Estimates for ideal, clean interfaces

Task: estimate the surrogate r2SCAN+rVV10 result for a Ti2O3 (01-12)/bcc W (110) junction.
Answer: work of separation 2.91 J/m^2

Q: What does surrogate r2SCAN+rVV10 give for a HoS (100)/YB12 (100) junction?
A: The work of separation is 2.24 J/m^2.

Task: estimate the surrogate r2SCAN+rVV10 result for a Nb2AlC (0001)/Ta3B2 (100) junction.
Answer: work of separation 5.08 J/m^2

Q: What does surrogate r2SCAN+rVV10 give for a Ta2Se3 (10-1)/YN (100) junction (remark: this method failed a lab check: work of separation)?
A: The work of separation is 0.8 J/m^2.